Estimates from a network trained on simulations.

crystal & symmetry & system & functional & migration energy barrier [eV] \\
\hline
SrZrO3 & Cm & O migration by the vacancy mechanism, charge: -2, path: the easiest & ML-HSE06 on a learned potential's paths & 0.51 \\
As4 Cd1 Se6 Te2 & Cm & V$_\text{Se}$ migration, ion charge: -2, path: the easiest & ML-r2SCAN+rVV10 on a learned potential's paths & 0.94 \\
Li2PbSe3 & Cc & Li migration by the vacancy mechanism, charge: 1, path: the easiest & ML-r2SCAN+rVV10 on a learned potential's paths & 0.41 \\
Mg5TaN5 & Pbcm & Mg migration by the interstitial mechanism, charge: 2, path: the easiest & ML-r2SCAN on a learned potential's paths & 0.73 \\
Ba3SnTe & Pnma & Ba migration by the interstitial mechanism, charge: 1, path: the easiest & ML-r2SCAN+rVV10 on a learned potential's paths & 0.30 \\
Hf2 Te3 & P4$_{2}$/nmc & migration of the Te interstitial, path: the easiest & ML-r2SCAN+rVV10 on a learned potential's paths & 0.53 \\
Gd1 O24 Sc15 & Pm & V$_\text{O}$ migration, ion charge: -2, path: the easiest & ML-r2SCAN on a learned potential's paths & 0.77 \\
Co1 Hf1 Pd2 & Fm-3m & migration of the Pd interstitial, path: the easiest & ML-r2SCAN on a learned potential's paths & 0.27 \\
ordered HgS$_{0.25}$Se$_{0.75}$ & R3m & V$_\text{Hg}$ migration, ion charge: 2, path: the easiest & ML-HSE06 on a learned potential's paths & 0.67 \\
CoB4 & P4/mmm & B migration by the vacancy mechanism, path: the easiest & ML-r2SCAN on a learned potential's paths & 0.85 \\
O5As4 & I4/m & O migration by the interstitial mechanism, path: the easiest & ML-r2SCAN on a learned potential's paths & 0.59 \\
Hf1 O4 Sn1 & P-1 & V$_\text{O}$ migration, ion charge: -2, path: the easiest & ML-HSE06 on a learned potential's paths & 0.92 \\
Ni4 O16 Te1 W3 & P2/c & V$_\text{O}$ migration, ion charge: -2, path: the easiest & ML-HSE06 on a learned potential's paths & 1.31 \\
Fe1 Si1 Sn1 & Fddd & V$_\text{Sn}$ migration, path: the easiest & ML-r2SCAN on a learned potential's paths & 0.62 \\
Ba4AgAuO & C2/c & O migration by the vacancy mechanism, path: the easiest & ML-r2SCAN on a learned potential's paths & 1.73 \\
Co21 Fr8 Ni3 O48 & P-1 & V$_\text{O}$ migration, ion charge: -2, path: the easiest & ML-r2SCAN+U on a learned potential's paths & 1.41 \\
B1 C2 Ca1 Zn2 & P4/mmm & V$_\text{B}$ migration, path: the easiest & ML-r2SCAN on a learned potential's paths & 2.10 \\
C5 Re6 & P3$_{1}$12 & V$_\text{Re}$ migration, path: the easiest & ML-r2SCAN on a learned potential's paths & 3.61 \\
P4 Sn3 Zn3 & P1 & migration of the P interstitial, path: the easiest & ML-r2SCAN on a learned potential's paths & 0.70 \\
ordered MgTe$_{0.5}$S$_{0.5}$ & P-4m2 & migration of the Mg interstitial, ion charge: 2, path: the easiest & ML-r2SCAN+rVV10 on a learned potential's paths & 0.60 \\
Ba2ZrTe4 & P21/m & Te migration by the interstitial mechanism, charge: 2, path: the easiest & ML-HSE06 on a learned potential's paths & 0.39 \\
Hf1 In2 O5 & P1 & V$_\text{In}$ migration, ion charge: 1, path: the easiest & ML-r2SCAN on a learned potential's paths & 1.70 \\
Ag1 La1 O2 & P3$_{1}$ & migration of the Ag interstitial, ion charge: 1, path: the easiest & ML-r2SCAN on a learned potential's paths & 0.24 \\
Mn1 O4 Zr1 & P2/c & V$_\text{O}$ migration, ion charge: -2, path: the easiest & ML-r2SCAN on a learned potential's paths & 0.90 \\